Formula; Space group; System; Theory; Remark; Result
KTa0.5Nb0.5O3/PbHfO3 heterojunction on BaZrO3(001); -; -; an ML model of a dielectric-dependent hybrid with spin–orbit coupling; this method failed a lab check; electron barrier from the first layer into the second 0.8 eV
Zn3Fe12TlSe16(100); I-43m; -; ML-DFT-r2SCAN; -; ionization energy 5.3 eV
a-B0.6Ge0.4O1.46N0.16/monolayer WSe2 stack; -; -; ML-r2SCAN with hybrid band edges; "a learned potential made the glass; this method failed a lab check"; electron barrier 1.2 eV
Sn2Na3ClF6; R-3c; Ca at the Na position, in the growth limit that most favours this defect; ML-r2SCAN with HSE06 band edges; further charges may be stable; formation energy with Fermi level in mid gap 0.4 eV
cubic LaPb3(110)/rhombohedral BaSnF6(11-20) stack; -; -; ML-r2SCAN+rVV10 with HSE06 band edges; this method failed a lab check; electron barrier 0.5 eV
ZrSc2B6; P6/mmm; -; ML-r2SCAN+rVV10; -; estimated band gap 0.0 eV
HfTlAu2Nb4N; R3m; -; ML-DFT-r2SCAN; -; estimated band gap 0.0 eV
Al4Cu9Ra(211); I4/mcm; -; ML-DFT-r2SCAN; -; work function 3.6 eV